Machine-learning estimates, not calculations

formula; functional; remark; result
NiAs(10-10) (P63/mmc)/Pd3S(001) (Cmcm) interface; ML-estimated r2SCAN+rVV10; -; interface separation energy 2.19 J/m^2
ZnCr2O4(110) (Fd-3m)/TiS3(001) (P21/m) interface; ML-estimated r2SCAN+rVV10; -; interface separation energy 0.42 J/m^2
Pnnm OsSb2(110) on Fd-3m ZnAl2O4(110); ML-estimated r2SCAN+rVV10; -; interface separation energy 0.93 J/m^2
ZrB12(110) (Fm-3m)/TiAl3(112) (I4/mmm) interface; ML-estimated r2SCAN+rVV10; -; interface separation energy 3.62 J/m^2
VB2(10-11) (P6/mmm)/CuS2(110) (Pa-3) interface; ML-estimated r2SCAN+rVV10; -; interface separation energy 1.85 J/m^2
Fm-3m Co(110) on Fm-3m Ag(110); ML-estimated r2SCAN+rVV10; -; interface separation energy 2.43 J/m^2
Cr3C2(101) (Pnma)/ZnSnP2(101) (I-42d) interface; ML-estimated r2SCAN+rVV10; this method failed a lab check: work of separation; interface separation energy 2.54 J/m^2
BaMg2P2(0001) (P-3m1)/CaZnF4(001) (I41/a) interface; ML-estimated r2SCAN+rVV10; -; interface separation energy 0.98 J/m^2
P63/mmc Co(0001) on R-3 SbI3(0001); ML-estimated r2SCAN+rVV10; this method failed a lab check: work of separation; interface separation energy 0.91 J/m^2
Fm-3m AcH2(110) on P21/m Nb2Se3(10-1); ML-estimated r2SCAN+rVV10; -; interface separation energy 1.46 J/m^2
P63/mmc TaS2(0001) on Im-3m Cr(100); ML-estimated r2SCAN+rVV10; -; interface separation energy 2.23 J/m^2
Im-3m W(110) on Im-3m Cr(110); ML-estimated r2SCAN+rVV10; -; interface separation energy 4.6 J/m^2
AlGaN2(110) (Pmc21) [wurtzite (10-10)]/Ba4Ta2O9(0001) (P63/m) interface; ML-estimated r2SCAN+rVV10; -; interface separation energy 1.38 J/m^2
Be(0001) coating on baddeleyite-structured HfO2(111); ML-estimated r2SCAN+rVV10; this method failed a lab check: a work of adhesion's change between two substrates; work of interfacial separation per unit area 1.09 J/m^2
Fm-3m Rh2P(110) on P213 RuGe(110); ML-estimated r2SCAN+rVV10; this method failed a lab check: work of separation; interface separation energy 2.79 J/m^2
I-4 ZnGa2Te4(001) on Fd-3m ZnAl2O4(100); ML-estimated r2SCAN+rVV10; -; interface separation energy 1.24 J/m^2